Estimates for ideal, clean interfaces

Crystal & Functional & Remark & Work of separation [J/m²] \\
\hline
In (001) deposited on Bi2O2Se (112) & ML-r2SCAN+rVV10 & this method failed a lab check: work of separation & 0.8 \\
HfIr3 (100) deposited on Li2S (110) & ML-r2SCAN+rVV10 & this method failed a lab check: work of separation & 1.83 \\
TaGe2 (10-10) deposited on V3B2 (110) & ML-r2SCAN+rVV10 & - & 4.28 \\
HoTe (100) deposited on cubic ZnS (110) & ML-r2SCAN+rVV10 & this method failed a lab check: work of separation & 0.63 \\
film of Li (110) on TaN-terminated TaN (10−11) (tungsten carbide type) & ML-r2SCAN+rVV10 & this method has passed no lab check, and failed one on pairs that react & 2.34 \\
P21/c As2Se3(010) on Fm-3m CsH(110) & ML-r2SCAN+rVV10 & - & 0.44 \\
I4/mcm Fe2B(101) on Fm-3m CsF(110) & ML-r2SCAN+rVV10 & this method failed a lab check: work of separation & 0.57 \\
RbTbS2 (10-14) deposited on ScNiSb (110) & ML-r2SCAN+rVV10 & - & 0.88 \\
I4/mmm VNi3(001) on P4/mmm FePt(001) & ML-r2SCAN+rVV10 & - & 5.56 \\
SrTl (110) deposited on V3B4 (001) & ML-r2SCAN+rVV10 & - & 2.25 \\
Lu (0001) deposited on V3B4 (001) & ML-r2SCAN+rVV10 & - & 3.93 \\
film of AgMg (110) on delafossite-type PdCoO2 (01−11) & ML-r2SCAN+rVV10 & this method has passed no lab check, and failed one on pairs that react & 2.56 \\
NdBO3 (101) deposited on AgTaF6 (001) & ML-r2SCAN+rVV10 & - & 1.02 \\
Er (0001) deposited on B6As (0001) & ML-r2SCAN+rVV10 & this method failed a lab check: work of separation & 3.83 \\
PtCoO2 (0001) deposited on NiB (111) & ML-r2SCAN+rVV10 & - & 5.36 \\
TaS2 (0001) deposited on SiO2 (101) [P41212] & ML-r2SCAN+rVV10 & this method failed a lab check: work of separation & 1.02 \\